According to ML-r2SCAN+rVV10, amorphous P42Se58 (remark: a learned potential made the glass) has a mass density (ρ) of 3.66 g/cm^3.

At the ML-r2SCAN+rVV10 level, amorphous Ga0.49Zn0.2In0.19Si0.12O1.46 (remark: a learned potential made the glass) shows a mass density (ρ) of 5.22 g/cm^3.